Approximate values from a learned model for materials that may not exist (not calculations).

## InMnTi4O2 [No. 187]
ML-r²SCAN results
interband imaginary permittivity ε″ at 1.25 eV: 32.2

## Cu8Pd [No. 139]
ML-r²SCAN results
interband imaginary permittivity ε″ at 1.25 eV: 14.1

## AlTa5 [No. 65]
ML-r²SCAN results
interband imaginary permittivity ε″ at 1.25 eV: 36.9

## PtCa2Hf3 [No. 65]
ML-r²SCAN results
interband imaginary permittivity ε″ at 1.25 eV: 26.6

## Fe5Ta3 [No. 10]
ML-r²SCAN results
interband imaginary permittivity ε″ at 1.25 eV: 32.9

## AgY4SeS2 [No. 10]
ML-r²SCAN results
interband imaginary permittivity ε″ at 1.25 eV: 18.6

## Au4Zn9Sc2Mg3 [No. 73]
ML-r²SCAN results
interband imaginary permittivity ε″ at 1.25 eV: 35.8

## La12Sn2Te3Se4S3 [P-42m]
ML-r²SCAN+rVV10 results
interband imaginary permittivity ε″ at 1.25 eV: 7.3

## Ga2AuY [No. 63]
ML-r²SCAN results
interband imaginary permittivity ε″ at 1.25 eV: 28.2

## Sb6Te2Au3Se6 [No. 146]
ML-r²SCAN results
interband imaginary permittivity ε″ at 1.25 eV: 19.0

## Au2Ca2Mg [No. 127]
ML-r²SCAN results
interband imaginary permittivity ε″ at 1.25 eV: 21.8

## AuPd7Ni4Cu20 [No. 139]
ML-r²SCAN results
interband imaginary permittivity ε″ at 1.25 eV: 28.8

## Sn2InPd3 [No. 63]
ML-r²SCAN results
interband imaginary permittivity ε″ at 1.25 eV: 18.3

## Bi2Zr3Se [No. 12]
ML-r²SCAN+rVV10 results
interband imaginary permittivity ε″ at 1.25 eV: 23.4

## Ir3La4 [No. 166]
ML-r²SCAN results
interband imaginary permittivity ε″ at 1.25 eV: 23.6

## ordered YGe0.5Si0.5 [No. 11]
ML-r²SCAN results
interband imaginary permittivity ε″ at 1.25 eV: 14.0

## Al2FeMg [No. 139]
ML-r²SCAN results
interband imaginary permittivity ε″ at 1.25 eV: 33.7

## Mn3Pd [P-4m2]
ML-r²SCAN results
interband imaginary permittivity ε″ at 1.25 eV: 22.8

## Te24P16Ru15 [No. 139]
ML-r²SCAN results
interband imaginary permittivity ε″ at 1.25 eV: 13.0

## GaV6C4Se [No. 186]
ML-r²SCAN results
interband imaginary permittivity ε″ at 1.25 eV: 34.4

## Tl3Ca5 [No. 140]
ML-r²SCAN results
interband imaginary permittivity ε″ at 1.25 eV: 26.9

## Cu2Ca2ScGe2 [No. 166]
ML-r²SCAN results
interband imaginary permittivity ε″ at 1.25 eV: 13.9

## Ni9SrTe5 [No. 194]
ML-r²SCAN results
interband imaginary permittivity ε″ at 1.25 eV: 22.9

## Au5Sn20Mg15Sr4Ba6 [No. 166]
ML-r²SCAN results
interband imaginary permittivity ε″ at 1.25 eV: 14.1

## Mg2CuAg [P4/mmm]
ML-r²SCAN results
interband imaginary permittivity ε″ at 1.25 eV: 11.7

## Se3Hf2Pt3In [No. 38]
ML-r²SCAN results
interband imaginary permittivity ε″ at 1.25 eV: 10.1

## Sr8Si16NiIr3Rh12 [No. 147]
ML-r²SCAN results
interband imaginary permittivity ε″ at 1.25 eV: 22.1

## LaSc3Te4 [Cmmm]
ML-r²SCAN+rVV10 results
interband imaginary permittivity ε″ at 1.25 eV: 3.29

## Er2TaAu3 [I-43m]
ML-r²SCAN results
interband imaginary permittivity ε″ at 1.25 eV: 26.4

## Hg2NbTa2Hf4Se18 [No. 99]
ML-r²SCAN+rVV10 results
interband imaginary permittivity ε″ at 1.25 eV: 3.96

## Mn2SSi [No. 225]
ML-r²SCAN results
interband imaginary permittivity ε″ at 1.25 eV: 19.6

## Ca2Mg5As3N2 [I4/mmm]
ML-r²SCAN results
interband imaginary permittivity ε″ at 1.25 eV: 3.61